Estimated by a model fitted to DFT

1. 4H-SiC (space group P63mc), I on Si's site next to Ti on Si's site: ML-estimated HSE06 complex binding energy (I(Si)^- + Ti(Si)^- → (I(Si)–Ti(Si))^2-, positive means attraction) 0.41 eV
2. wurtzite aluminium nitride (space group No. 186), As(N)-Mo(Al) complex: surrogate HSE06 (remark: shallow levels aren't counted) trap level Et − Ev (2+/3+) 1.05 eV
3. zinc-blende gallium(III) antimonide (space group No. 216), Re(Ga)-Zn(Ga) complex: ML-predicted HSE06 (remark: shallow levels aren't counted) trap level Et − Ev (-/0) 0.5 eV
4. titania (space group No. 136), As hopping between interstitial positions, rutile, singly positive: ML-estimated r2SCAN migration barrier 0.86 eV
5. 2H-molybdenum(IV) sulfide (space group No. 194), Re(Mo)-Re(Mo) complex: estimated HSE06 (remark: shallow levels aren't counted) trap level Et − Ev (+/2+) 0.43 eV
6. hafnon (hafnium orthosilicate), N(O)-W(Si) complex: ML-predicted HSE06 (remark: shallow levels aren't counted) trap level Et − Ev (6+/7+) 0.31 eV
7. MgO (space group Fm-3m), In on Mg's site next to Zn on Mg's site: ML-estimated HSE06 complex binding energy (Fermi energy at mid-gap, positive means attraction) 0.04 eV
8. monoclinic zirconium oxide, Cu(i)-Ni(i) complex: ML-predicted HSE06 complex binding energy (neutral defects, positive means attraction) 0.52 eV
9. HfZrO4 (space group Pc), Sr on Hf's site next to a vacancy of Hf, an ordered alloy: surrogate HSE06 complex binding energy (Sr(Hf)^2- + V(Hf)^2- → (Sr(Hf)–V(Hf))^4-, positive means attraction) 0.46 eV
10. zircon (ZrSiO4), Na(Si)-N(i) complex: ML-predicted HSE06 (remark: shallow levels aren't counted) trap depth Ec − Et (2-/-) 3.43 eV
11. beta-trisilicon tetranitride, Ga(Si)-Li(i) complex: estimated HSE06 complex binding energy (Ga(Si)^- + Li(i)^- → (Ga(Si)–Li(i))^2-, positive means attraction) -0.13 eV
12. indium gallium zinc oxide (space group No. 10), As(O)-Zn(Ga) complex, modeled as an ordered alloy: ML-estimated HSE06 complex binding energy (Fermi energy at mid-gap, positive means attraction) 1.63 eV